Task: estimate the ML-DD-RSH-CAM result for Pt replacing Ga in GaAl2N3 in Cc, #9 (remark: further charges may be stable).
Answer: (−/0) level relative to the valence band maximum 3.20 eV